# Predictions of a model fitted to DFT for possibly hypothetical materials

Q: What does ML-r²SCAN give for Sr2SbGe3 (space group Pmm2)?
A: The lowest plasma frequency is 3.63 eV.